{"formula": "Li5Sc3Sn4O12", "sg": "P-62m", "xc": "ML-r2SCAN meta-GGA", "shear elastic modulus [GPa]": 43}
{"formula": "Pt₂Ge/β-Ga₂O₃ (001) stack", "xc": "ML-r2SCAN with HSE06 band edges", "remark": "this method failed a lab check", "Schottky barrier Φ_n [eV]": 1.1}
{"formula": "tetragonal AcTeCl", "sg": "P4/nmm", "case": "absolute temperature 300 K", "xc": "ML-r2SCAN+rVV10", "lattice thermal conductivity without isotope scattering [W/mK]": 4}
{"formula": "Ti(0001) on TiN(001) (rock salt structure)", "xc": "ML-r2SCAN+rVV10", "remark": "this method failed a lab check", "separation work [J/m2]": 3.4}